| crystal | space group | system | theory | remark | result |
|---|---|---|---|---|---|
| monoclinic ordered Bi2Se0.5Te2.5 | C2/m | selenium vacancy, Δμ at the growth limit of lowest defect ΔHf | ML-r²SCAN+rVV10 with HSE06 band edges | further charges may be stable | E_form (EF at midgap) 1.0 eV |
| trigonal ordered RbTe0.5S1.5 | P-3 | - | ML-G0W0 with spin-orbit coupling | - | predicted bandgap 4.2 eV |
| orthorhombic Sc2SrO4 | Cmcm | (131) surface plane | ML-r2SCAN | - | specific surface energy 1.1 J m-2 |
| ZrNi2Si2/H-terminated diamond (100) stack | - | - | ML-r²SCAN with HSE06 band edges | this method failed a lab check | n-type Schottky barrier height 4.9 eV |
| monolayer MoS2 on RuAl(110) | - | - | ML-r²SCAN+rVV10 with HSE06 band edges | this method failed a lab check | n-type Schottky barrier height 0.8 eV |
| trigonal AuAg2Ni24Ca9 | P3m1 | - | ML-r2SCAN | - | shear elastic modulus 47 GPa |
| amorphous SiO2/HfO2 with a mixed-oxide dipole layer (75% Nb, 25% Lu) | - | - | ML-r2SCAN | a learned potential made the glass; this method failed a lab check; the HfO2 is largely crystalline | ΔVt -0.10 V |
| tetragonal Al3Ni2Mn | P4/mmm | (211) surface plane | ML-r2SCAN | - | specific surface energy 2.0 J m-2 |
| amorphous Si81Sr19 oxynitride with 33% N | - | - | ML-r²SCAN+rVV10 | a learned potential made the glass | Young's modulus E 100 GPa |
| orthorhombic Ga5Ru6Cr | Cmmm | neutral chromium vacancy, Cr-rich conditions | ML-r2SCAN | - | formation enthalpy 2.4 eV |
| Rh (111) deposited on pseudobrookite-structured Ta3N5 (110) | - | - | ML-r²SCAN+rVV10 with HSE06 band edges | - | n-type Schottky barrier height 0.7 eV |
| tetragonal Zn6CuTi | P4/mmm | (112) surface plane | ML-RPBE | - | RPBE-calculated hydrogen adsorption energy ΔE_H* -0.2 eV |